ML estimates for known or invented materials (not simulated directly):

CoO<sub>24</sub>P<sub>6</sub>Ti<sub>3</sub> in R3; ML-r2SCAN+U; hole mass 9 m_e
C<sub>11</sub>H<sub>22</sub>INO<sub>2</sub> in P2<sub>1</sub>; ML-r2SCAN+rVV10; hole mass 13 m_e
ordered CsSr<sub>0.5</sub>Ca<sub>0.5</sub>Sb in C2/m; ML-r2SCAN+rVV10; hole mass 2.8 m_e
Cd2Ni2Pb2IBr15 in P1; ML-r2SCAN+U+rVV10; hole mass 3 m_e
EuNaO<sub>2</sub> in R-3m; ML-DFT-r2SCAN; hole mass 3 m_e
Sr2ZrThN4 in P2/m; ML-DFT-r2SCAN; hole mass 0.6 m_e
C27H26O5S in P1; ML-r2SCAN+rVV10; hole mass 14 m_e
Al<sub>2</sub>P<sub>4</sub>Sr<sub>3</sub> in C2/c; ML-HSE06 with spin-orbit coupling where it matters, averaged at 300 K, over all directions; mean hole mass in HSE06 0.5 mₑ
Ce<sub>2</sub>GdLiN<sub>4</sub> in Cmcm; ML-DFT-r2SCAN; hole mass 1.5 m_e
Li<sub>3</sub>Se<sub>6</sub>UY<sub>2</sub> in P-1; ML-DFT-r2SCAN; hole mass 8 m_e
MgCuO2 in Cmcm, orthorhombic; ML-DFT-r2SCAN; hole mass 1.7 m_e
NH4Sm(C2O4)(SeO4)·H2O in P21/c; ML-r2SCAN+rVV10; hole mass 15 m_e
C36H28CuN2O2 in P-1; ML-r2SCAN+rVV10; hole mass 13 m_e
Ir3RhS18Br12O6 in R-3m; ML-r2SCAN+rVV10; hole mass 4 m_e
BiLi<sub>8</sub>ScSe<sub>16</sub>Y<sub>6</sub> in P1; ML-DFT-r2SCAN; hole mass 0.9 m_e
Mg3(PO4)2·22H2O in P-1; ML-r2SCAN+rVV10; hole mass 28 m_e